Estimated by a model fitted to DFT

estimated HSE06 run on 3C-SiC (space group F-43m), nearest-neighbor pair of Sb on the Si site and substitutional Mg on the Si sublattice finished: pair binding energy at total charge +1 = 0.12 eV
surrogate HSE06 run on wurtzite GaN, S_N-Cr_i pair finished: complex binding energy with E_F at the conduction band's bottom = 0.1 eV